A fitted model's guesses for materials that may not exist:

Calculations on the platinum hafnium sulfide PtHf$_{3}$S$_{8}$ (Fmm2) with ML-r2SCAN+rVV10 yield a rigidity modulus of 22.7 GPa.
With ML-r²SCAN, we obtain for CeCrGe2B2 (P6/mmm) a bare plasma frequency ω$_{pl}$ of 2.29 eV.
Calculations on Al alloyed with Be (T = 400 K) with ML-r²SCAN yield a ΔG$_{seg}$ (bulk → GB) of -0.39 eV.
With ML-HSE06, we obtain for antimony-site tin in scandium palladium antimonide ScPdSb (F$\bar{4}$3m) (remark: further charges may be stable) a (+/0) thermodynamic transition level above the valence band edge of 0.01 eV.
Calculations on the ScB$_{2}$–GaN(10$\bar{1}$0) interface with ML-r2SCAN with HSE06 band edges (remark: this method failed a lab check) yield a Schottky barrier Φ$_{n}$ of 0.88 eV.
With ML-r²SCAN, we obtain for melt-quenched amorphous SiTiO$_{x}$ (Si:Ti = 60:40) (remark: a learned potential made the glass) a predicted band gap (tail states included) of 3.33 eV.
Calculations on Sr$_{3}$Mg$_{2}$Sn$_{4}$ intermetallic (C2/m) with ML-r²SCAN yield a predicted energy gap of 0.00 eV.
Calculations on the (100) surface plane of potassium neodymium zinc selenide KNdZnSe$_{3}$ (C2/m) with ML-r2SCAN+rVV10 yield an E$_{surf}$ of 0.43 J/m².
Calculations on the Sn(100)/Mo$_{5}$Si$_{3}$(101) (W5Si3 type) interface with ML-r2SCAN+rVV10 (remark: this method failed a lab check) yield a work of separation of 2.35 J/m².
With ML-r2SCAN+rVV10 with HSE06 band edges, we obtain for monoclinic BiVO$_{4}$(11$\bar{1}$) on a hexagonal InGaO$_{3}$(0001) substrate a valence band lineup (film measured from the substrate) of 1.04 eV.
With an ML model of a dielectric-dependent hybrid + SOC, we obtain for a NaTa$_{0.25}$Sb$_{0.75}$O$_{3}$/BaHf$_{0.5}$Sn$_{0.5}$O$_{3}$ heterostructure grown on PbSnO$_{3}$(001) (remark: this method failed a lab check) a valence band lineup (first layer measured from the second layer) of 0.10 eV.
With ML-r²SCAN, we obtain for RhPdCuGa intermetallic (F$\bar{4}$3m) an E$_{f}$ of -0.47 eV per atom.